Surrogate-model predictions

- P4/nmm BaZrN2(001) on R-3m Ba2NF(10-14): ML-estimated r2SCAN+rVV10 work of separation (WoS) 1.03 J/m^2
- WSi2(001) [I4/mmm] on a VFeSb(100) [F-43m] substrate: ML-estimated r2SCAN+rVV10 (remark: this method failed a lab check: work of separation) work of separation (WoS) 3.2 J/m^2
- Cu(110) [Fm-3m] on a ScB12(100) [Fm-3m] substrate: ML-estimated r2SCAN+rVV10 work of separation (WoS) 3.28 J/m^2
- YPt3(111) [Pm-3m] on a SiO2(101) [P4_12_12] substrate: ML-estimated r2SCAN+rVV10 (remark: this method failed a lab check: work of separation) work of separation (WoS) 2.49 J/m^2
- TiIr3(111) [Pm-3m] on a Ti3AlC2(0001) [P6_3/mmc] substrate: ML-estimated r2SCAN+rVV10 work of separation (WoS) 5.71 J/m^2
- YB4(110) [P4/mbm] on a Ti2InN(0001) [P6_3/mmc] substrate: ML-estimated r2SCAN+rVV10 work of separation (WoS) 4.5 J/m^2
- ScB2(11-20) [P6/mmm] on a Gd3BiO3(001) [C2/m] substrate: ML-estimated r2SCAN+rVV10 (remark: this method failed a lab check: work of separation) work of separation (WoS) 1.57 J/m^2
- Pm-3m YZn(110) on I41/amd SrCu2O2(100): ML-estimated r2SCAN+rVV10 (remark: this method failed a lab check: work of separation) work of separation (WoS) 2.04 J/m^2
- HfSi2(010) [Cmcm] on an YAlO3(100) [Pnma] substrate: ML-estimated r2SCAN+rVV10 (remark: this method failed a lab check: work of separation) work of separation (WoS) 1.54 J/m^2
- GeTe(110) [Fm-3m] on a FeSi(110) [P2_13] substrate: ML-estimated r2SCAN+rVV10 work of separation (WoS) 2.01 J/m^2
- Fm-3m InTe(100) on P63/mmc Mg(10-10): ML-estimated r2SCAN+rVV10 work of separation (WoS) 1.04 J/m^2
- P63/mmc Mg(10-11) on Immm Na2PtO2(001): ML-estimated r2SCAN+rVV10 (remark: this method failed a lab check: work of separation) work of separation (WoS) 0.81 J/m^2
- La(100) [Fm-3m] on a LiCl(100) [Fm-3m] substrate: ML-estimated r2SCAN+rVV10 (remark: this method failed a lab check: work of separation) work of separation (WoS) 0.51 J/m^2
- Fe(111) [Im-3m] on a Bi2Se3(0001) [R-3m] substrate: ML-estimated r2SCAN+rVV10 (remark: this method failed a lab check: work of separation) work of separation (WoS) 1.72 J/m^2
- CuAl2(110) [I4/mcm] on a PbSe(110) [Fm-3m] substrate: ML-estimated r2SCAN+rVV10 (remark: this method failed a lab check: work of separation) work of separation (WoS) 0.96 J/m^2
- C(111) [Fd-3m] on a GaP(111)B [F-43m] substrate: ML-estimated r2SCAN+rVV10 work of separation (WoS) 3.76 J/m^2